Compound  Symmetry  Case  Method  Remark  Result
SmSbTe  P4/nmm, tetragonal  (001) face  ML-r2SCAN+rVV10  -  surface energy 0.5 J/m²
Ca2SrNa3As3  P4/nmm, tetragonal  -  ML-r2SCAN  without LO-TO splitting  top optical phonon 259 cm⁻¹
Fm-3m Ag(111) on P3221 SiO2(01-11)  -  -  ML-r2SCAN+rVV10 with HSE06 band edges  this method failed a lab check  electron barrier 3.8 eV
Sn12DyCa2KTe16  P3, trigonal  -  ML-r2SCAN  -  bulk modulus 31 GPa
NiBa3O4  P4_2/nmc, tetragonal  -  ML-r2SCAN, quasi-harmonic to first order  -  mean linear thermal expansion at 300 K by r2SCAN 16 10⁻⁶/K
RbPuO5C  P6_3/mmc, hexagonal  -  ML-r2SCAN and HSE06  -  static permittivity 6.4
barium fluoride (111) (fluorite structure) with a titanium(0001) overlayer  -  -  ML-r2SCAN+rVV10 with HSE06 band edges  -  electron barrier 1.8 eV
amorphous Ga2Zr2O7 on SiGe  -  -  ML-r2SCAN with hybrid band edges  a learned potential made the glass; this method failed a lab check  electron barrier 1.2 eV
C8H34Al2N6O16P4  P-1, triclinic  -  ML-r2SCAN+rVV10  -  energy of formation -1.0 eV per atom
hexagonal magnesium(0001)/orthorhombic bismuth metasilicate (100) interface  -  -  ML-r2SCAN+rVV10  this method failed a lab check  work of separation 2.3 J/m²
aluminum silicon zirconium oxynitride glass (Al0.47Si0.36Zr0.17O1.586N0.119)  -  -  ML-r2SCAN+rVV10  a learned potential made the glass  formation energy -3.0 eV/atom
ScSr2O3Cl  P-1, triclinic  -  ML-r2SCAN  -  static permittivity 14
inverse perovskite potassium auride oxide (110)/rhombohedral lithium tantalate (11-20)  -  -  ML-r2SCAN+rVV10 with HSE06 band edges  -  valence offset (film less substrate) 3.6 eV
MoAlF6  R-3, rhombohedral  (01-12) face, from the bulk band edges  ML-HSE06  -  ionization potential 8.6 eV
Mn dissolved in Ni at 500 K  -  -  ML-r2SCAN  -  free energy of segregation to grain boundaries -0.2 eV
Cd2GeAs4  Pnma  interstitial N  an ML model of the study of a defect (r2SCAN, against HSE06's band edges)  further charges may be stable  defect's formation energy in mid-gap, under the growth that favours it 3.4 eV